Machine-learning estimates, not calculations

ML-estimated r2SCAN+rVV10 gives P63/mmc Mg(10-10) on Cmcm Hf3AlN(001) a work of separation of 2.24 J/m².
ML-estimated r2SCAN+rVV10 gives a film of ZrN(100) [Fm-3m] on InGaAs2(001) [P-4m2] [zincblende (100)] (remark: this method failed a lab check: work of separation) a work of separation of 1.2 J/m².
ML-estimated r2SCAN+rVV10 gives a film of TaN(100) [Fm-3m] on AgAlSe2(101) [I-42d] (remark: this method failed a lab check: work of separation) a work of separation of 1.11 J/m².
ML-estimated r2SCAN+rVV10 gives a film of NiMnSb(110) [F-43m] on CoGe(110) [C2/m] a work of separation of 2.68 J/m².
ML-estimated r2SCAN+rVV10 gives a film of Pb(100) [Fm-3m] on Li(100) [Im-3m] a work of separation of 1.44 J/m².
ML-estimated r2SCAN+rVV10 predicts that a film of NbN(10-10) [P-6m2] on MoP(10-11) [P-6m2] has a work of separation of 2.78 J/m².
ML-estimated r2SCAN+rVV10 predicts that a film of Co(0001) [P63/mmc] on PtTe2(0001) [P-3m1] has a work of separation of 1.72 J/m².
ML-estimated r2SCAN+rVV10 gives a film of Nb3S4(10-10) [P63/m] on Sn(100) [I41/amd] a work of separation of 1.45 J/m².
ML-estimated r2SCAN+rVV10 gives P63/mmc VP(10-10) on I4/mmm Ca4P2O(001) (remark: this method failed a lab check: work of separation) a work of separation of 0.81 J/m².
ML-estimated r2SCAN+rVV10 gives a film of ScAl3(110) [Pm-3m] on ScGe2(021) [Cmcm] a work of separation of 2.46 J/m².
ML-estimated r2SCAN+rVV10 predicts that Be(0001) in contact with TaN-ended Ta2N(10−11) (remark: this method has passed no lab check, and failed one on pairs that react) has a work of separation of 2.66 J/m².
ML-estimated r2SCAN+rVV10 predicts that Fm-3m Al(111) on P4/mmm FePt(100) has a work of separation of 4.65 J/m².
ML-estimated r2SCAN+rVV10 gives Mg(0001) in contact with rutile-structured GeO2(101) (remark: this method failed a lab check: a work of adhesion's change between two substrates) a work of separation of 3.19 J/m².
ML-estimated r2SCAN+rVV10 gives Cu(001) in contact with BaWO4(101) (remark: this method failed a lab check: a work of adhesion's change between two substrates) a work of separation of 0.57 J/m².
ML-estimated r2SCAN+rVV10 predicts that a film of Li3Sb(110) [Fm-3m] on GaP(110) [F-43m] has a work of separation of 0.86 J/m².
ML-estimated r2SCAN+rVV10 gives I-42d MgSiAs2(101) on Pm-3m SrMnO3(100) a work of separation of 1.9 J/m².
ML-estimated r2SCAN+rVV10 gives a film of C(0001) [P63/mmc] on YAg(111) [Pm-3m] a work of separation of 0.94 J/m².
ML-estimated r2SCAN+rVV10 gives a film of MgPd(110) [Pm-3m] on PtAs2(110) [Pa-3] (remark: this method failed a lab check: work of separation) a work of separation of 2.17 J/m².
ML-estimated r2SCAN+rVV10 gives a film of Ru(0001) [P63/mmc] on BaS3(100) [P-421m] (remark: this method failed a lab check: work of separation) a work of separation of 2.86 J/m².
ML-estimated r2SCAN+rVV10 predicts that Sc(0001) in contact with V2C(110) (remark: this method has passed no lab check, and failed one on pairs that react) has a work of separation of 3.61 J/m².
ML-estimated r2SCAN+rVV10 predicts that Sc(0001) in contact with V-ended V3Si(111) (remark: this method has passed no lab check, and failed one on pairs that react) has a work of separation of 3.63 J/m².
ML-estimated r2SCAN+rVV10 gives a film of Cu(111) [Fm-3m] on Li2Te(111) [Fm-3m] (remark: this method failed a lab check: work of separation) a work of separation of 0.8 J/m².
ML-estimated r2SCAN+rVV10 gives P4/mmm BaNb7O9(001) on Fm-3m Fe3Al(100) a work of separation of 2.81 J/m².
ML-estimated r2SCAN+rVV10 gives a film of Ta2Se3(10-1) [P21/m] on TaRuSb(110) [F-43m] (remark: this method failed a lab check: work of separation) a work of separation of 1.15 J/m².
ML-estimated r2SCAN+rVV10 gives a film of Ru(0001) [P63/mmc] on Rh(110) [Fm-3m] a work of separation of 4.71 J/m².
ML-estimated r2SCAN+rVV10 predicts that P21/c MoO2(100) on Fm-3m LiBr(110) (remark: this method failed a lab check: work of separation) has a work of separation of 0.63 J/m².
ML-estimated r2SCAN+rVV10 predicts that a film of Fe2B(001) [I4/mcm] on MgI2(0001) [P-3m1] (remark: this method failed a lab check: work of separation) has a work of separation of 0.25 J/m².
ML-estimated r2SCAN+rVV10 predicts that a film of MoSe2(0001) [P63/mmc] on KMgH3(100) [Pm-3m] has a work of separation of 0.21 J/m².
ML-estimated r2SCAN+rVV10 gives a film of HfTe3(001) [P21/m] on SnO(001) [P4/nmm] (remark: this method failed a lab check: work of separation) a work of separation of 0.34 J/m².
ML-estimated r2SCAN+rVV10 predicts that a film of LaZn5(0001) [P6/mmm] on WB2(0001) [P63/mmc] has a work of separation of 4.18 J/m².
ML-estimated r2SCAN+rVV10 gives a film of CaMg2Bi2(0001) [P-3m1] on RbSmS2(10-14) [R-3m] a work of separation of 0.83 J/m².
ML-estimated r2SCAN+rVV10 predicts that P63/mmc Lu(10-11) on Fd-3m LaRh2(111) has a work of separation of 3.1 J/m².